Estimated by a model fitted to DFT

Calculations on an I–Y defect pair (IO–YHf) in monoclinic hafnium oxide with ML-predicted DFT-HSE06 yield an E_bind (neutral pair from neutral constituents, positive = bound) of 5.31 eV.